Predictions of a model fitted to DFT for real and hypothetical materials

ML-r2SCAN+rVV10 run on rhombohedral La8 S3 Se1 Te4 (space group R-3m) finished: mean acoustic wave velocity = 2.66 km s⁻¹
ML-r²SCAN run on monoclinic Al1 Li1 N2 Ra1 (space group P2₁/c) finished: v_l = 4.91 km s⁻¹
ML-r2SCAN + spin-orbit coupling run on monoclinic Li3 O3 Si1 (space group C2/m) finished: k-linear spin-splitting coefficient of the valence band = 0.0000 eV Å
ML-r2SCAN+U run on orthorhombic Cl6 Mg1 Ni1 O20 Zn2 (space group P2₁2₁2₁) finished: VB1–VB2 splitting in the spin channel of the VBM = 0.005 eV
ML-r²SCAN run on Pt4Rh5 (space group I4/mmm) finished: −ε′/ε″ (633 nm) = 1.11
ML-r²SCAN run on orthorhombic Ag1 Pd1 Y2 Zn4 (space group Amm2) finished: v_l = 4.17 km s⁻¹
ML-r²SCAN run on Cu4Zn3 (space group Immm) finished: v_l = 4.71 km s⁻¹
ML-GW (G₀W₀@r2SCAN) run on orthorhombic In2 S5 Sr4 (space group Imm2) finished: estimated SOC-corrected minimum direct gap = 1.92 eV
ML-r2SCAN + spin-orbit coupling run on cubic Cd1 S4 Sc2 (space group Fd-3m) finished: spin splitting of the conduction band = 0.0 meV
ML-r²SCAN run on tetragonal Mn4 Sb4 W1 (space group I4/m) finished: spectral reflectance R(λ) at 650 nm = 50.6 %
ML-r²SCAN run on orthorhombic Cs1 F8 Na1 Y2 (space group Cmm2) finished: band-gap shift per unit pressure = 75 meV/GPa
ML-GGA-PBEsol run on monoclinic Ag4 Al3 La3 Mg1 (space group C2/m) finished: Young's modulus of elasticity = 67 GPa